Surrogate-model predictions

ML-estimated r²SCAN+rVV10 predicts that HoHg(100) grown on ScPd3(110) has a work per unit area to separate the interface into two free surfaces of 3.73 J/m².

ML-estimated r²SCAN+rVV10 predicts that SrTl(110) grown on BeSe(110) (remark: this method failed a lab check: work of separation) has a work per unit area to separate the interface into two free surfaces of 0.69 J/m².